Surrogate-model predictions

Calculations on hexagonal Ta₂AlC(0001) deposited on trigonal MgI₂(0001) with estimated r2SCAN+rVV10 (remark: this method failed a lab check: work of separation) yield a W_sep of 0.33 J/m^2.
Calculations on fcc Rh(100) deposited on tetragonal KInTe₂(110) with estimated r2SCAN+rVV10 (remark: this method failed a lab check: work of separation) yield a W_sep of 2.15 J/m^2.
With estimated r2SCAN+rVV10, we obtain for cubic TmAu(110) deposited on cubic InP(110) (remark: this method failed a lab check: work of separation) a W_sep of 1.83 J/m^2.
With estimated r2SCAN+rVV10, we obtain for P42/mnm Ti2N(110) on Im-3m Mo(100) a W_sep of 4.43 J/m^2.
With estimated r2SCAN+rVV10, we obtain for hexagonal Sc₅Ge₃(101̄0) deposited on bcc Ta(110) a W_sep of 3.89 J/m^2.
With estimated r2SCAN+rVV10, we obtain for cubic HfB₁₂(100) deposited on cubic Ba₃SnO(110) a W_sep of 1.34 J/m^2.
With estimated r2SCAN+rVV10, we obtain for orthorhombic YSi(001) deposited on cubic ZnSe(111)A (remark: this method failed a lab check: work of separation) a W_sep of 1.25 J/m^2.
With estimated r2SCAN+rVV10, we obtain for CaCu5-type YCo₅(101̄0) deposited on L12 Ni₃Si(100) a W_sep of 4.2 J/m^2.
With estimated r2SCAN+rVV10, we obtain for Pmc21 ScAlN2(010) [wurtzite (10-10)] on Immm LiC(101) a W_sep of 1.67 J/m^2.
With estimated r2SCAN+rVV10, we obtain for CsCl-type HoHg(111) deposited on cubic Ir(100) a W_sep of 4.44 J/m^2.
With estimated r2SCAN+rVV10, we obtain for Fe(110) on NiSi(111) (MnP structure) (remark: this method has passed no lab check, and failed one on pairs that react) a W_sep of 4.07 J/m^2.
Calculations on ferroelectric orthorhombic ZrO₂(100) deposited on tetragonal Cu₂ZnGeS₄(001) with estimated r2SCAN+rVV10 yield a W_sep of 0.98 J/m^2.
Calculations on tetragonal Nb₃Si(110) deposited on hexagonal Nb₅N₆(101̄2) with estimated r2SCAN+rVV10 yield a W_sep of 4.75 J/m^2.
With estimated r2SCAN+rVV10, we obtain for cubic Cu₃Au(100) deposited on monoclinic PbTi₃O₇(100) (remark: this method failed a lab check: work of separation) a W_sep of 1.05 J/m^2.
With estimated r2SCAN+rVV10, we obtain for K(110) in contact with BeAl₂O₄(101) (remark: this method failed a lab check: a work of adhesion's change between two substrates) a W_sep of 0.75 J/m^2.
With estimated r2SCAN+rVV10, we obtain for cubic LaZn(100) deposited on tetragonal Ba₂Nb₅O₉(001) a W_sep of 2.23 J/m^2.
With estimated r2SCAN+rVV10, we obtain for CrB-type NiB(111) deposited on tetragonal VNi₃(112) a W_sep of 4.52 J/m^2.
Calculations on cubic ScSe(100) deposited on rhombohedral KNdS₂(101̄4) with estimated r2SCAN+rVV10 (remark: this method failed a lab check: work of separation) yield a W_sep of 0.52 J/m^2.
With estimated r2SCAN+rVV10, we obtain for hexagonal Hf(0001) deposited on orthorhombic IrSi(101) a W_sep of 4.7 J/m^2.
With estimated r2SCAN+rVV10, we obtain for monoclinic TiO(001) deposited on rhombohedral Ni₃S₂(213̄1) a W_sep of 2.38 J/m^2.
Calculations on Pb(001) in contact with TaN-ended Ta₂N(101̄1) with estimated r2SCAN+rVV10 (remark: this method has passed no lab check, and failed one on pairs that react) yield a W_sep of 1.53 J/m^2.
Calculations on P-3m1 NiTe2(0001) on Pmn21 Cu3PSe4(010) with estimated r2SCAN+rVV10 (remark: this method failed a lab check: work of separation) yield a W_sep of 0.46 J/m^2.
With estimated r2SCAN+rVV10, we obtain for hcp Os(0001) deposited on orthorhombic Co₂Si(001) a W_sep of 4.94 J/m^2.
Calculations on monoclinic YTaO₄(010) deposited on trigonal La₂O₃(0001) with estimated r2SCAN+rVV10 yield a W_sep of 1.36 J/m^2.